Throughout this document, values are a machine-learned model's estimates of what the named functional would produce, not calculations or measurements. Some random noise has been added.

In the case of the O_Si substitutional defect adjacent to the Cr interstitial in SiGe (F-43m) (remark: all defects neutral), the binding energy from ML-predicted HSE06 is 2.4 eV.
The ML-predicted HSE06 result for the incremental binding energy (separate cluster and interstitial minus the combined complex, all neutral) of interstitial Li bound to a dopant-vacancy complex of composition Al4V in Ge (Fd-3m) is 1.0 eV.
For the neutral-state binding energy for germanium containing substitutional S and the As_Ge substitutional defect as nearest neighbours, the ML-predicted HSE06 value is 1.2 eV.
For the first-neighbour pair formed by a single Fe atom replacing Si and an interstitial Mo atom in silicon, ML-predicted HSE06 gives the binding energy (separated minus paired, all defects neutral) as about 2.0 eV.
According to ML-predicted r2SCAN, the bulk-to-interface transfer energy (dopant energy at the best interface site minus that in the semiconductor) for one Ag atom in an interstitial position located at the Si(001)/RhIn (relaxed from COD 1539275) boundary (remark: an idealized interface) equals -2.3 eV.
Using ML-predicted r2SCAN+rVV10, we find that the relaxed interfacial work of separation for an overlayer of TiN(001) on YF3(010) (β-YF3 structure) with 9.9 H atoms per square nanometre at the buried interface (remark: this method failed a lab check: a work of adhesion's change between two substrates) is 0.53 J/m².
For reference, the ML-predicted r2SCAN segregation energy (dopant energy at the best interface site minus that inside the semiconductor) for LaS on Ge(001) with the Al_i defect at the interface (remark: an idealized interface) is -1.98 eV.
Evaluating the work of separation (relaxed, with the impurity staying on whichever surface gives the lower energy) for a film of Ba(110) on MgSiN2(100) (β-NaFeO2 structure) with F at 7.3 atoms per nm² at the interface (remark: not checked against measurements) with ML-predicted r2SCAN gives 1.2 J/m2.
For a system consisting of SiGe containing substitutional B on the Ge site and C at an interstitial site as nearest neighbours, the ML-predicted HSE06 pair binding strength (energy by which the neutral pair lies below its separate neutral constituents) is 2.26 eV.
Note on a single S atom replacing O paired with one Nb atom in place of a host Al atom at nearest-neighbour distance in Al2O3 (R-3c): binding energy (neutral pair relative to its separate neutral parts, positive if bound) with ML-predicted HSE06 is about 0.0 eV.
Based on ML-predicted HSE06, the pair binding energy for a complex of substitutional Al on the Ga site and an extra Sc atom between lattice sites at nearest-neighbour separation in InGaZnO4 (remark: all defects neutral) is estimated at about 0.9 eV.
The total binding energy (fully separated minus clustered, neutral charge states throughout) for a vacancy whose nearest neighbours include two Bi and two Si in germanium, according to ML-predicted HSE06, is about 3.04 eV.
